Approximate values from a learned model for possibly hypothetical materials (not first-principles results).

monoclinic Au₃Mo₂Ti₈C₆(1 1 1̄) (P2/m, #10) by ML-DFT-PBEsol => WF 4.14 eV